According to ML-r2SCAN+rVV10, Rb2AgAs (No. 63) has a density-of-states mass md* for holes of 4.0 mₑ.
At the ML-r²SCAN level, NaInRh4O8 (No. 216) shows a density-of-states mass md* for holes of 11.6 mₑ.
According to ML-r2SCAN+rVV10, S2Cl4 (P21/c) has a density-of-states mass md* for holes of 6.4 mₑ.
According to ML-r2SCAN+rVV10, RbBaAuSe2 (No. 13) has a density-of-states mass md* for holes of 2.26 mₑ.
At the ML-r2SCAN+rVV10 level, C9H16ClRuO5 (No. 2) shows a density-of-states mass md* for holes of 13.3 mₑ.
According to ML-r²SCAN, RaAlH5 (No. 33) has a density-of-states mass md* for holes of 1.94 mₑ.
According to ML-r2SCAN+rVV10, C14H16N14Nb (C2/m) has a density-of-states mass md* for holes of 9.4 mₑ.
At the ML-r2SCAN+rVV10 level, KRb7Ac7BiS16 (P-1) shows a density-of-states mass md* for holes of 7.4 mₑ.